| Crystal | Theory | Remark | Work of separation [J/m²] |
|---|---|---|---|
| vanadium nitride (110)/lead(111) interface | ML-r2SCAN+rVV10 | this method failed a lab check | 1.5 |
| lanthanum aluminate (101̄4)/aluminum(111) interface | ML-r2SCAN+rVV10 | this method failed a lab check | 1.2 |
| Ag(001) on Ca-ended CaSnO3(010) (orthorhombic perovskite structure) | ML-r2SCAN+rVV10 | this method failed a lab check | 0.8 |
| dititanium nitride (101)/scandium trialuminide (111) interface | ML-r2SCAN+rVV10 | this method failed a lab check | 2.7 |
| Tl(0001) on YTaO4(010) (M′-fergusonite structure) | ML-r2SCAN+rVV10 | this method failed a lab check | 0.4 |
| barium sulfate (100)/titanium nitride (001) interface | ML-r2SCAN+rVV10 | this method failed a lab check | 0.6 |
| O-terminated PtCoO₂(0001)/titanium nitride (001) interface | ML-r2SCAN+rVV10 | this method failed a lab check | 3.0 |
| Si-terminated ruthenium monosilicide (111)/Pt₃Sn(111) interface | ML-r2SCAN+rVV10 | this method failed a lab check | 3.1 |
| dititanium nitride (110)/rhodium(111) interface | ML-r2SCAN+rVV10 | this method failed a lab check | 4.6 |
| strontium fluoride (111)/thallium(0001) interface | ML-r2SCAN+rVV10 | this method failed a lab check | 0.3 |
| thorium dioxide (111)/lead(111) interface | ML-r2SCAN+rVV10 | this method failed a lab check | 0.5 |
| B-terminated ditungsten boride (001)/osmium(0001) interface | ML-r2SCAN+rVV10 | this method failed a lab check | 5.2 |